# ML estimates for materials that may not exist (not first-principles results)

ML-r²SCAN+D4 run on Cr4N (Pm-3m) finished: bulk modulus = 135 GPa
ML-r2SCAN meta-GGA run on Ca3Nb2Al8Zn2 (I-4) finished: formation energy = -0.3 eV per atom
ML-DFT (PBEsol) run on Ti5Si3 (pentatitanium trisilicide) (I4/mcm), (213)-oriented surface finished: surface energy = 2.3 J/m²
ML-r²SCAN+rVV10 run on SrSi2O5 (Pnma), at 300 K finished: isotopically pure lattice thermal conductivity = 3 W/(m K)